Estimates from a network trained on simulations for real and hypothetical materials (not calculations).

ML-r2SCAN with HSE06 band edges predicts that Si(110) with a Ni2B overlayer (remark: this method failed a lab check) has a Schottky barrier to the conduction band of 0.53 eV. ML-r2SCAN+rVV10 predicts that monoclinic KHgBr4 (space group P21/c, no. 14) has a hole mass of 5.3 m0. ML-r2SCAN+rVV10 gives trigonal Cs2Gd2SeS3 (space group P3m1, no. 156) a m_e* of 0.57 m0. ML-r2SCAN+rVV10 gives monoclinic Fr2KRa3Mn6Sb7(101) (space group P21, no. 4) a γ_surf of 0.55 J m⁻². an ML model of a dielectric-dependent hybrid+SOC predicts that the Ba0.5Pb0.5TiO3/K0.5Na0.5Ta0.25Nb0.75O3 interface (substrate: AgTaO3(001)) (remark: this method failed a lab check) has a hole barrier from Ba0.5Pb0.5TiO3 into K0.5Na0.5Ta0.25Nb0.75O3 of 1.00 eV. ML-DFT-r2SCAN predicts that CdTe(001) with a Fe overlayer has an interfacial energy γ of 3.17 J m⁻². ML-DFT-r2SCAN gives the (11-1) surface of C14H20Br3IN2 (space group C2/c) (from the bulk band edges) an ionization energy of 5.73 eV. ML-DFT-r2SCAN predicts that rhombohedral La3Ge2 (space group R-3, no. 148) has a Drude plasma energy ħΩ_p of 1.42 eV. ML-DFT-r2SCAN gives CaPtF6 (space group R-3m) a m_e* of 2.13 m0. ML-r2SCAN+rVV10 gives monoclinic CaWO4(010) (space group P2/c, no. 13) an ionization energy of 7.64 eV. ML-DFT-HSE06 predicts that a-Se68Si18Te14 (remark: a learned potential made the glass) has an estimated E_gap (excl. tail states) of 2.14 eV. ML-DFT-r2SCAN gives Ca and Ge on each other's sites in Ca3GeO (space group Pnma) (charge: 0) an energy cost of swapping two nearby atoms of 8.18 eV. ML-r2SCAN+rVV10 predicts that triclinic Nd4S3Br6 (space group P1, no. 1) (remark: 4f levels left out) has an estimated band gap E_g of 3.13 eV. ML-r2SCAN+rVV10 with HSE06 band edges gives orthorhombic Ni2Ge(100)/tetragonal SrTiN2(001) (remark: this method failed a lab check) a Schottky barrier to the conduction band of 0.51 eV. an ML model of a learned potential predicts that a-Al0.48Sr0.4Si0.12O1.36 has a ρ of 3.50 g/cm^3. ML-BEEF-vdW, on RPBE's structures predicts that the (11-21) surface of Pt2Si (space group P-62m) has a BEEF-vdW-computed energy of adsorption for CO of -1.58 eV.